Output of a DFT surrogate (not first-principles results)

Calculations on Sb4PSe7 in #164 with ML-DFT-r2SCAN yield an energy of formation of -0.14 eV/atom.

With ML-DFT-r2SCAN, we obtain for CaPd2S3 in #5 an electronic permittivity of 10.7.